Estimates for ideal, clean interfaces

We ran ML-predicted r²SCAN+rVV10 on Zr3O(10-11) (R-3c) covered by PtCoO2(0001) (R-3m) and found that its work of separation per unit area is 6.2 J/m^2. When P42/mnm CrO2(100) on R-3m NaInSe2(10-14) is calculated with ML-predicted r²SCAN+rVV10 (remark: this method failed a lab check: work of separation), the work of separation per unit area is 0.54 J/m^2. We ran ML-predicted r²SCAN+rVV10 on ZrO2(100) (P42/nmc) covered by Cu3Au(100) (Pm-3m) (remark: this method failed a lab check: work of separation) and found that its work of separation per unit area is 1.44 J/m^2. We ran ML-predicted r²SCAN+rVV10 on P-3m1 Ti2O(0001) on P3121 GeO2(10-10) (remark: this method failed a lab check: work of separation) and found that its work of separation per unit area is 5.2 J/m^2. When rutile-type TiO2(101) covered by Li(110) is calculated with ML-predicted r²SCAN+rVV10 (remark: this method failed a lab check: a work of adhesion's change between two substrates), the interface separation energy is 2.07 J/m^2. We ran ML-predicted r²SCAN+rVV10 on Ni3Se2(01-12) (R32) covered by TbZn(110) (Pm-3m) and found that its work of separation per unit area is 2.63 J/m^2. When Ti-terminated Ti5Si3(0001) covered by Pt(001) is calculated with ML-predicted r²SCAN+rVV10 (remark: this method has passed no lab check, and failed one on pairs that react), the interface separation energy is 5.86 J/m^2. When Cu3NbSe4(100) (P-43m) covered by NdN(100) (Fm-3m) is calculated with ML-predicted r²SCAN+rVV10, the work of separation per unit area is 1.22 J/m^2. We ran ML-predicted r²SCAN+rVV10 on MnAs(10-11) (P63/mmc) covered by Zr2InN(0001) (P63/mmc) and found that its work of separation per unit area is 3.38 J/m^2. When Al2O3(100) (C2/m) covered by CoCr2O4(100) (Fd-3m) is calculated with ML-predicted r²SCAN+rVV10, the work of separation per unit area is 1.01 J/m^2. When ZnSe(110) (F-43m) covered by LaGa2(10-12) (P6/mmm) is calculated with ML-predicted r²SCAN+rVV10 (remark: this method failed a lab check: work of separation), the work of separation per unit area is 1.14 J/m^2. We ran ML-predicted r²SCAN+rVV10 on ScRh3(111) (Pm-3m) covered by Ru(0001) (P63/mmc) and found that its work of separation per unit area is 5.34 J/m^2. We ran ML-predicted r²SCAN+rVV10 on Pd2Si(10-10) (P-62m) covered by Pm(0001) (P63/mmc) and found that its work of separation per unit area is 3.59 J/m^2. When Cu3NbSe4(110) (P-43m) covered by SrNbO3(100) (Pnma) is calculated with ML-predicted r²SCAN+rVV10 (remark: this method failed a lab check: work of separation), the work of separation per unit area is 1.16 J/m^2. When Nb3Sn(100) (Pm-3n) covered by LaRh2(100) (Fd-3m) is calculated with ML-predicted r²SCAN+rVV10, the work of separation per unit area is 4.35 J/m^2. When P-62m CaAgP(10-10) on C2/m CuNbO3(110) is calculated with ML-predicted r²SCAN+rVV10, the work of separation per unit area is 1.38 J/m^2.